Surrogate-model predictions

Pnma Pd3B(010) on top of Pmmn CuTe(001) by ML-predicted r2SCAN+rVV10 -> work per unit area to separate the interface into two free surfaces 1.3 J m⁻²
P6/mmm LaCu2(10-11) on top of P6_3mc ZnO(11-20) by ML-predicted r2SCAN+rVV10 (remark: this method failed a lab check: work of separation) -> work per unit area to separate the interface into two free surfaces 2 J m⁻²
R-3m B13C2(01-12) on Cmcm Ta3N5(001) by ML-predicted r2SCAN+rVV10 (remark: this method failed a lab check: work of separation) -> work per unit area to separate the interface into two free surfaces 3.4 J m⁻²
Fm-3m DyH2(111) on top of R-3m RbLuSe2(0001) by ML-predicted r2SCAN+rVV10 (remark: this method failed a lab check: work of separation) -> work per unit area to separate the interface into two free surfaces 0.2 J m⁻²